These calculated values have been blurred a little, so none is exact.

Going by approximate r2SCAN with HSE06 band edges, the hole barrier for a Bi/SiGe(100) Schottky junction should be 0.26 eV.
With the approximate PBE0 functional, the transition level above valence band (0/-2) for a defect pair of F at the O position and F at the O position in HfSiO4 (hafnium orthosilicate) (I4_1/amd, tetragonal) (remark: F_O–F_O(0) has rearranged away from the named sites; the host may rearrange around F_O–F_O(0); the host may rearrange around F_O–F_O(-2)) works out to about 6.67 eV.
The table lists the approximate r²SCAN lowest energy found relative to the nearest pair (charge 0, 3.47 Å apart) for a defect pair of O on the N site and Al at the Si position in sinoite (disilicon dinitride oxide) as about 0.70 eV.
If you need the shift of the electron barrier for a-Ti0.62(Si,Ge)0.38/Si0.5Ge0.5 contact sample 3 with Se incorporated on Ge site 3 (layer 3, neighbouring atoms: 1 Ti, 1 Ge, 2 Si), approximate r2SCAN (VASP, relaxed) gives about -0.48 eV.
For a defect pair of Ga at the Si position and Al at the Si position in quartz (silicon dioxide) (P3_221, trigonal) (remark: the host may rearrange around Al_Si–Ga_Si(+1)), we find the approximate HSE binding energy (positive if they attract) (Fermi level at the valence band's top) to be 0.3 eV.
Estimated binding energy (positive if they attract) (between neutral defects) for a defect pair of the Ga vacancy and P at the N position in wurtzite gallium(III) nitride (P6_3mc, hexagonal) (remark: P_N–v_Ga(0) can rearrange into a lower defect; P_N–v_Ga can rearrange into a lower defect) (approximate HSE): 2.31 eV.
Checked the approximate r²SCAN segregation energy per defect for the Σ7(123) grain boundary of Cu with one O atom added in cavity no. 2 and got -0.96 eV.
The transition level above valence band (+2/+1) obtained with approximate r²SCAN for F on O's site next to a vacancy of Y in cubic Y2O3 (Ia-3) (remark: the host may rearrange around F_O–v_Y(+2); the host may rearrange around F_O–v_Y(+1)) is -0.19 eV.
Checked the approximate r2SCAN with HSE06 band edges hole barrier for VB on AlGaSb2(001) (remark: this method failed its lab check) and got 0.8 eV.
We report the approximate HSE binding energy (positive if they attract) (between neutral defects) for a defect pair of interstitial H and Mg at the Hf position in o-hafnium dioxide (Pca2_1, orthorhombic) (remark: the host may rearrange around Mg_Hf(0)) as 5.15 eV.
Next is C on Al's site next to Zn on Al's site in α-Al2O3 (R-3c) (remark: C_Al–Zn_Al(-3) has rearranged away from the named sites; the host may rearrange around C_Al–Zn_Al(-3)), where approximate HSE puts the transition level above valence band (-2/-3) at 5.7 eV.
The predicted transition level above valence band (0/-1) for a defect pair of interstitial H and the O vacancy in cubic scandium(III) oxide (remark: the atom fills the vacancy), using approximate HSE, is 4.98 eV.
Next is Re migration by the vacancy mechanism in TaN (P-6m2, WC-type, on Ta's site, paired with a vacancy of Ta), where approximate r²SCAN puts the top of the highest hop in which the guest moves at about 3.9 eV.
Applied to Co_i diffusion in 4H-silicon carbide (P6_3mc, hexagonal, charge state 0, unpaired electrons: 1), approximate HSE gives the migration barrier (within the (0 0 1) plane) as about 1.84 eV.
Note on Rh-vacancy-assisted migration of Rh-site Pd in fcc metallic rhodium (Fm-3m, cubic): activation energy of diffusion with approximate r²SCAN is 3.43 eV.
The short answer is that the approximate HSE binding energy (positive if they attract) (between neutral defects) for a defect pair of Mo at the In position and Al at the In position in bixbyite indium sesquioxide is about -0.15 eV.
When Tl solute in hcp Co at 400 K is treated with approximate r²SCAN, the free energy of segregation to grain boundaries is about -0.63 eV.
The approximate r²SCAN functional places the metastable transition level above valence band (+2/+1) for C on O's site next to Fe on Ga's site in beta-Ga2O3 (C2/m) at about 0.7 eV.
